Surrogate-model predictions

wurtzite AlN [P63mc], Sn on Al's site next to a vacancy of N | estimated HSE06 hybrid DFT (remark: shallow levels aren't counted) | (0/-1) defect level above the top of the valence band: 4.55 eV
α-aluminium oxide [R-3c], As–Ba complex (As(Al)–Ba(Al)) | surrogate HSE06 hybrid DFT (remark: shallow levels aren't counted) | (+1/-1) defect level above the top of the valence band: 4.34 eV